| compound | space group | theory | predicted band gap including spin-orbit coupling [eV] |
|---|---|---|---|
| ZrAu8Ga2 | C2/m | ML-DFT-r2SCAN | 0.0 |
| HfTiMnRh | P4mm | ML-DFT-r2SCAN | 0.0 |
| GdTiNbO6 | P312 | ML-DFT-HSE06 | 4.8 |
| TiPd2Bi | P4/mmm | ML-DFT-r2SCAN | 0.0 |
| SrMnF4 | Cmc21 | ML-GW (G0W0@r2SCAN) | 6.3 |
| SrMgO2 | Pna21 | ML-GW (G0W0@r2SCAN) | 5.6 |
| ordered Mg0.5Zn0.5Br2 | R-3m | ML-DFT-HSE06 | 4.6 |
| KSb3O6(TeO3)2 | Pbcm | ML-DFT-HSE06 | 3.9 |